These calculated values have been blurred a little, so none is exact

## 4H-SiC [P63mc], F occupying one C site next to a vacant Si site
approximate HSE06 results
thermodynamic +1/0 level above the valence band: 1.77 eV

## monoclinic HfO2, lanthanum on the hafnium site next to niobium at a hafnium site
approximate HSE06 results
transition level above valence band (+1/0): 0.1 eV

## wurtzite GaN [P63mc], N interstitial adjacent to the As-on-N substitution
approximate HSE06 results
transition level above valence band (+1/0): 1.63 eV